Mg4Ga3Ag21Sn3 [P4mm] was studied in ML-r²SCAN, where its electron-phonon resistivity at 300 K equals 12 μΩ·cm.